Estimated by a model fitted to DFT

estimated HSE06 run on 4H-SiC, substitutional C on the Si site immediately neighbouring Pt at a site normally held by Si finished: binding energy (positive if they attract) (between neutral defects) = 0.42 eV